Properties predicted by machine learning for real and hypothetical materials

| Compound | Space group | Theory | Predicted energy band gap [eV] |
|---|---|---|---|
| Ag$_{6}$CaO$_{8}$ | Pm$\bar{3}$ | ML-r²SCAN | 0.00 |
| Ni$_{2}$Ta$_{7}$ScLa$_{7}$B$_{29}$ | Pbam | ML-r²SCAN | 0.00 |